Estimated by a model fitted to DFT

Compound, Symmetry, Case, Theory, Result
A-type La2O3, -, substitutional Se on the O site adjacent to a single Sb atom replacing La, surrogate HSE06, pair binding energy for a Fermi level at the conduction band's bottom 0.94 eV
zinc-blende GaAs, -, complex of Cu substituting for Ga and Mg substituting for Ga, estimated HSE06, binding energy (positive if they attract) (Cu_Ga(0) + Mg_Ga(-1) → Cu_Ga–Mg_Ga(-1)) 0.07 eV
zinc-blende InP, F-43m, Si on In's site next to W on In's site, ML-HSE06, binding energy (positive if they attract) (Si_In(+1) + W_In(0) → Si_In–W_In(+1)) 0.06 eV
o-HfO2, Pca21, complex of Sc on the Hf sublattice and one B atom in place of a host Hf atom at nearest-neighbour separation, ML-estimated HSE06, binding energy (positive if they attract) (between neutral defects) 0.98 eV
wurtzite GaN, -, Sc at a site normally held by Ga in the first coordination shell of substitutional Y on the Ga site, ML-estimated HSE06, binding energy with the Fermi level at the conduction band's bottom 0 eV
wurtzite ZnO, -, vacancy of O next to interstitial Co, ML-HSE06, neutral-state association energy 0.32 eV
monoclinic ZrO2, -, Si_Zr-H_i complex, estimated HSE06, pair binding energy (Si_Zr(0) + H_i(-1) → Si_Zr–H_i(-1)) 1.48 eV
α-quartz SiO2, -, Ge_Si-P_O pair, ML-estimated HSE06, complex binding energy for total charge -1 1.09 eV
"crystalline InGaZnO4, with Ga and Zn ordered in rows", -, interstitial F as a nearest neighbour of Re occupying one In site, ML-HSE06, binding energy with the Fermi level at the conduction band's bottom 0.55 eV
4H-SiC, P63mc, Sc on Si's site next to Se on Si's site, ML-predicted HSE06, binding energy (positive if they attract) (Sc_Si(-1) + Se_Si(+1) → Sc_Si–Se_Si(0)) 0.7 eV
bulk 2H-MoS2, -, Ti_Mo-K_i complex, ML-estimated HSE06, binding energy with pair and constituents neutral 1.81 eV
β-Si3N4, P63/m, B on Si's site next to Zn on Si's site, ML-predicted HSE06, stabilization energy of the pair in B_Si(-1) + Zn_Si(-1) → B_Si–Zn_Si(-2) -0.03 eV
HfZrO4, Pc, "Y on the Zr site beside Ca at a Hf site, an ordered alloy", estimated HSE06, binding energy for E_F pinned at the host's own trapped hole's level 0.8 eV
α-Ge, -, Cl replacing a Ge atom paired with a Be atom at an interstitial site, ML-predicted HSE06, binding energy (positive if they attract) (Cl_Ge(+1) + Be_i(+2) → Cl_Ge–Be_i(+3)) 1.07 eV
orthorhombic Si2N2O, -, Li atom at an interstitial site beside Ag replacing a Si atom, ML-estimated HSE06, E_B (neutral) 6.07 eV
sapphire (Al2O3), -, Na_Al-Zr_Al complex, ML-predicted HSE06, binding energy evaluated at mid-gap 1.25 eV
zinc-blende SiGe, -, "N at a site normally held by Si in the first coordination shell of a single O interstitial, an ordered alloy", surrogate HSE06, binding energy (positive if they attract) (N_Si(0) + O_i(0) → N_Si–O_i(0)) 0.68 eV
"zircon, ZrSiO4", -, nearest-neighbour configuration of As at a site normally held by O and Na at an interstitial site, ML-estimated HSE06, "complex binding energy, As_O(+1) + Na_i(+1) → As_O–Na_i(+2) 0.11 eV"
h-BN, P63/mmc, complex of substitutional Ta on the B sublattice and an O interstitial, ML-estimated HSE06, charge-conserving binding energy for Ta_B(0) + O_i(-2) → Ta_B–O_i(-2) 2.21 eV
β-Ga2O3, C2/m, In on Ga's site next to interstitial Be, ML-estimated HSE06, binding energy at E_F = the conduction band's bottom 0.19 eV
α-SnO, -, nearest-neighbor pair of a Cr interstitial and Ga replacing a Sn atom, ML-HSE06, binding energy of the complex formed via Ga_Sn(-1) + Cr_i(+2) → Ga_Sn–Cr_i(+1) 1.01 eV
rutile SnO2, P42/mnm, Sb_Sn substitution paired with interstitial Li, estimated HSE06, binding energy for Sb_Sn(+1) + Li_i(+1) → Sb_Sn–Li_i(+2) -0.37 eV
bixbyite Y2O3, -, "niobium substituting for yttrium paired with an extra, interstitial cobalt atom", estimated HSE06, Fermi-level-dependent binding energy at the conduction band's bottom 0.68 eV
rutile TiO2, -, "fluorine substituting for oxygen paired with an extra, interstitial copper atom", surrogate HSE06, fixed-charge binding energy for F_O(+1) + Cu_i(+2) → F_O–Cu_i(+3) -0.07 eV